We used a machine-learned model to estimate what the named method would give for every value below; these are not calculations or measurements. Some random noise has been added.

The estimated HSE data give the binding energy (neutral pair from neutral constituents, positive means attraction) for the Cr–Al complex (Cr_Al–Al_i) in θ-aluminum oxide (C2/m, no. 12) as about 2.0 eV.
Note that the estimated r²SCAN relaxed work of separation for Rh (001) on HfO2 (100) (polar orthorhombic hafnia structure) with 4.0 O atoms per square nanometre trapped beneath the film (remark: not checked against measurements) is 1.5 J m⁻².
The estimated HSE result for the total neutral-cluster binding energy of a monovacancy with two Be and two N substituted in its first shell in Ge is about 4.8 eV.
The estimated r²SCAN functional places the segregation energy (best interface site versus semiconductor bulk, negative values favour pile-up) for one Mo atom in an interstitial position sitting between the LaGe (relaxed from COD 7222537) film and the SiGe (001) surface (remark: an idealized interface) at -1.48 eV.
Here the trap binding energy (last interstitial only, all species neutral, positive if trapped) for one Ta atom in an interstitial position attached to the dopant-decorated vacancy As4V in diamond cubic Si (Fd-3m) is given by estimated HSE as 1.40 eV.
Turning to Ge substituting for Si located at the Si (001)/ScPt3 boundary (remark: an idealized interface), the estimated r²SCAN interface segregation energy (referenced to the dopant inside the semiconductor, negative if the best interface site attracts it) amounts to 0.1 eV.
For W (110) on Sr-ended SrVO3 (001) (cubic perovskite type) with N impurities at 1.0e15 cm⁻² trapped beneath the film (remark: this method has passed no lab check, and failed one on pairs that react), we find the estimated r2SCAN+rVV10 interfacial work of separation to be about 1.5 J m⁻².
Here the binding energy for neutral pair from neutral constituents (isolated defects minus complex) for an interstitial B atom neighboring a Si-for-Ga substitution in InGaZnO4 (IGZO) (P2/m, no. 10, an ordered alloy) is given by estimated HSE as -0.9 eV.
Property: relaxed work of separation (impurity left on the energetically preferred surface); system: Ag (111) bonded to TiN (110) (rock salt type) with 4.6e14 F atoms per square centimetre in between (remark: this method has passed no lab check, and failed one on pairs that react); estimated r2SCAN+rVV10 value: about 0.7 J m⁻².
Using estimated HSE, we find that the Eb (> 0 is attractive) for neutral defects for substitutional La on the B site adjacent to substitutional Cu on the B site in zinc blende BN is 0.2 eV.
System: a Ca–Li defect pair (Ca_Si–Li_i) in ZrSiO4 (I41/amd); functional: estimated HSE; pairing energy (neutral pair from neutral constituents, energy released on pairing): 6.16 eV.
Question: For TiC (110) (rock salt type) coated with Cu (001), with N impurities at 8.8e14 cm⁻² at the boundary (remark: not checked against measurements), what is the relaxed film-substrate work of separation in estimated r²SCAN? Answer: 1.5 J m⁻².
For Hf-ended HfB2 (0001) (aluminium diboride type) covered first with a sheet density of 1.3e15 C atoms per cm² and then with La (111) (remark: this method has passed no lab check, and failed one on pairs that react), the estimated r2SCAN+rVV10 impurity-modified work of separation is about 3.7 J m⁻².
Estimated r²SCAN | an extra Co atom between lattice sites in the interfacial region of Nb2Se3/Si (110) (remark: an idealized interface) | interface segregation energy (referenced to the dopant inside the semiconductor, negative if the best interface site attracts it) | -1.2 eV
The estimated r²SCAN segregation energy (dopant energy at the best interface site minus that inside the semiconductor) for the Nb3Ge (A15)/Si (111) heterointerface hosting an extra O atom between lattice sites (remark: an idealized interface) is -1.1 eV.
The estimated HSE functional places the E$_{bind}$ (isolated defects minus complex) for neutral defects for a defect pair of Au in an interstitial position and Se replacing Si in zinc blende SiGe (ordered arrangement of the alloy atoms) at 0.8 eV.
